Surrogate-model predictions

## Ta2Se on GaN(10-10)
ML-r2SCAN with HSE06 band edges results
remark: this method failed a lab check
electron Schottky barrier: 0.81 eV

## ZrIr3 on AlGaAs2(001)
ML-r2SCAN with HSE06 band edges results
remark: this method failed a lab check
electron Schottky barrier: 0.80 eV

## TaC/O-terminated diamond(111) metal-semiconductor junction
ML-r2SCAN with HSE06 band edges results
remark: this method failed a lab check
electron Schottky barrier: 3.24 eV

## Ag3In/Si(110) metal-semiconductor junction
ML-r2SCAN with HSE06 band edges results
remark: this method failed a lab check
electron Schottky barrier: 0.70 eV

## NiSb2/AlGaN2(10-10) metal-semiconductor junction
ML-r2SCAN with HSE06 band edges results
remark: this method failed a lab check
electron Schottky barrier: 1.90 eV

## ZrRu/O-terminated diamond(111) metal-semiconductor junction
ML-r2SCAN with HSE06 band edges results
remark: this method failed a lab check
electron Schottky barrier: 3.98 eV

## Y5Si3/InGaP2(001) metal-semiconductor junction
ML-r2SCAN with HSE06 band edges results
remark: this method failed a lab check
electron Schottky barrier: 0.55 eV

## Mo2B/InP(001) metal-semiconductor junction
ML-r2SCAN with HSE06 band edges results
remark: this method failed a lab check
electron Schottky barrier: 0.37 eV